All values below are estimates from a machine-learned model of what the named method would give, not calculations or measurements. Some random noise has been added.

The entry for the Ga (α-gallium)/SiGe(100) interface with one Cr atom in an interstitial position (remark: an idealized interface) records the ML-r2SCAN segregation energy per atom (most stable interface position minus a position inside the semiconductor) as -1.7 eV.
[ML-r2SCAN] The best-site segregation energy for Al at a site normally held by Si located at the Si(100)/Er boundary (remark: an idealized interface) is about -1.0 eV.
For reference, the ML-r2SCAN energy of segregation (dopant at the optimal interface site minus dopant in the semiconductor) for the GdSi/Si(110) interface with Be at a site normally held by Si (remark: an idealized interface) is about -1.6 eV.
For substitutional Sb on the Si site at the interface of Cu on Si(100) (remark: an idealized interface), we find the ML-r2SCAN segregation energy per atom (most stable interface position minus a position inside the semiconductor) to be -0.1 eV.
Evaluating the interface segregation energy for the V (bcc)/Si(110) interface with a substitutional Te atom (remark: an idealized interface) with ML-r2SCAN gives about -1.92 eV.
Density functional theory with ML-r2SCAN puts the bulk-to-interface segregation energy for one Ru atom in an interstitial position at an interface site in the Pt2Ge/Si(111) stack (remark: an idealized interface) at -1.82 eV.
Our ML-r2SCAN estimate of the segregation energy for an interface between Al2Mg2O5 and Si(100) containing Al on the Si sublattice (remark: an idealized interface; a learned potential made the glass) is about -1.26 eV.
